Surrogate-model predictions

We ran ML-HSE06 on a nearest-neighbor pair of substitutional W on the Hf sublattice and B replacing a Hf atom in monoclinic HfO2 and found that its binding energy of the neutral pair is 3.12 eV.
When Sc at a site normally held by Si and one Pd atom in place of a host C atom on neighbouring sites in 4H-SiC [P63mc] is calculated with ML-predicted HSE06, the energy released by the reaction Pd_C(-1) + Sc_Si(-1) → Pd_C–Sc_Si(-2) is 0.03 eV.
We ran ML-estimated HSE06 on interstitially diffusing Ni in the 0 charge state in Ga2O3 [C2/m] (β-phase) and found that its long-range migration barrier is 0.37 eV.
We ran ML-HSE06 on a complex of interstitial Cr and a Fe interstitial in α-quartz SiO2 [P3221] (remark: shallow levels aren't counted) and found that its transition level above valence band (+2/+1) is 3.02 eV.
When the N monovacancy adjacent to a vacant N site in wurtzite AlN is calculated with surrogate HSE06 (remark: shallow levels aren't counted), the position of the +5/+4 level above the VBM is 0.03 eV.
We ran ML-estimated r2SCAN on the Si interstitial in the +2 charge state in α-Al2O3 and found that its long-range migration barrier is 2.57 eV.